Estimates, from a fitted model

Columns: ML-estimated shear modulus [GPa]; ML-estimated formation enthalpy [eV/atom]; ML-estimated bulk modulus K [GPa]; ML-estimated Young's modulus [GPa]; ML-estimated thermal conductivity κ [W/(cm K)]
Nb0.98Ta0.02Si2 | 150 -0.55 192 360 0.25
K2GeO3 | 21 -2.1 47.4 54 0.025
SrFe2As1.42P0.58 | 42 -0.69 69 106 0.030
Sr₆Nd₂Ti₄O₁₇ | 79 -3.5 136 199 0.020
NdFe₄Al₈ | 77 -0.38 116 187 0.14
BTe | 28 -0.04 37.9 66 0.38
Rh₃O | 80 -0.26 238 213 0.22
Ba₀.₄₂Ni₄Sb₈.₃Sn₃.₇ | 43 -0.27 76 110 0.17
Sb2BS | 31 -0.20 54 75 0.10
OB₀.₉Al₀.₁Re | 140 -1.2 313 340 0.12
LiCdAs (P4/nmm) | 34 -0.55 52 80 0.042
Br₂FeO₃Sb₂ | 15 -1.2 30.3 37.4 0.016
YRuCl₂ | 19 -1.6 44.2 50 0.059
AlSi₂Ru₂ (Cmmm, #65) | 110 -0.65 195 265 0.10
Cs3InF6 | 12 -3.0 28.2 30.2 0.009
Zr0.4Ti0.6Si (Cmcm) | 100 -0.9 144 255 0.27
Cr₁.₅Co₂.₅ | 100 0.03 200 268 0.22
Sr₂P₂BBr | 18 -1.3 35.6 46.3 0.020
Eu₂SbPt₂ | 32 -1.1 81 86 0.12
Na₄SeO₄ (Cmcm, #63) | 22 -1.7 42.3 56 0.021
MgTiPt₂Sb₂ | 52 -0.8 125 136 0.033
Ba₃Al₂NiTe₃O₁₃ | 33 -2.3 64 85 0.013
Hf₀.₉₉La₀.₀₁C₀.₉₉ (Fm3̄m, #225) | 190 -1.1 241 441 0.36
Y₀.₉Er₀.₁B₂C₂ | 100 -0.52 120 241 0.41